Mg16Hf7TcO32 (magnesium hafnium technetium oxide) in C2/m, No. 12 by ML-DFT-HSE06 → ion-clamped dielectric constant 3.26
V3CrAg4F20 (vanadium chromium silver fluoride) in Pca21, No. 29 by ML-PBEsol+U → ion-clamped dielectric constant 3.33